Calculated results with some random noise added

Task: estimate the approximate HSE06 result for a complex of a Mg substitutional on Al and a C substitutional on Al in alpha-aluminum oxide (R-3c).
Answer: binding energy (positive if they attract) (Fermi level at the valence band's top) 0.6 eV

Q: What does approximate HSE06 give for a complex of a vacancy on the Al sublattice and a Hf substitutional on Al in wurtzite aluminum nitride (P63mc) (remark: v_Al can rearrange into a lower defect)?
A: The binding energy (positive if they attract) (between neutral defects) is 3.83 eV.

Task: estimate the approximate HSE06 result for a complex of an O interstitial defect and a S substitutional on C in 4H-silicon carbide (remark: S_C–O_i(+2) is lower with its parts further apart).
Answer: binding energy (positive if they attract) (S_C(+2) + O_i(0) → S_C–O_i(+2)) 0.24 eV

Task: estimate the approximate HSE06 result for Ag on Cd's site next to P on Te's site in zinc-blende CdTe (F-43m).
Answer: binding energy (positive if they attract) (Ag_Cd(0) + P_Te(-1) → Ag_Cd–P_Te(-1)) 0.12 eV

Q: What does approximate HSE06 give for a complex of an Y substitutional on Zr and a N substitutional on O in zircon-type ZrSiO4?
A: The transition level above valence band (0/-1) is 2.5 eV.

Q: What does approximate HSE06 give for a complex of a monovacancy and substitutional Ge in diamond cubic silicon (Fd-3m)?
A: The transition level above valence band (0/-1) is 0.76 eV.

Q: What does approximate HSE06 give for Si_i migration in rhombohedral LAO (charge state 0) (remark: r2SCAN's barrier changed by -0.34 eV from the smaller supercell to the larger, so it may not be converged in the cell's size)?
A: The migration barrier (in all three dimensions) is 1.13 eV.

Task: estimate the approximate HSE06 result for a complex of a Be substitutional on B and a B-on-N antisite in h-boron nitride (remark: B_N–Be_B(+1) may not be converged; B_N(+1) may not be converged).
Answer: binding energy (positive if they attract) (B_N(+1) + Be_B(0) → B_N–Be_B(+1)) 3.57 eV

Task: estimate the approximate HSE06 result for a complex of a vacancy on the Ga sublattice and a Mn substitutional on Ga in hexagonal gallium(III) nitride.
Answer: transition level above valence band (+2/+1) 0.25 eV

Q: What does approximate HSE06 give for a complex of a Sn substitutional on Hf and a Nb substitutional on Hf in monoclinic hafnia (P21/c)?
A: The transition level above valence band (0/-2) is 4.95 eV.

Q: What does approximate HSE06 give for a complex of an O interstitial and a Zr substitutional on In in bixbyite indium(III) oxide?
A: The binding energy (positive if they attract) (between neutral defects) is 1.31 eV.

Task: estimate the approximate HSE06 result for a complex of a vacancy on the O sublattice and a vacancy on the O sublattice in monoclinic zirconium dioxide.
Answer: transition level above valence band (-1/-2) 5.2 eV